Machine-learning estimates (not simulated directly)

With ML-r²SCAN, we obtain for Sc16In47Ga (No. 139) a density of 7.06 g/cm³.
Calculations on Cd2SnSe4 (No. 82) (300 K) with ML-r2SCAN+rVV10 yield a wave-like tunneling share of κL in percent of 2.2.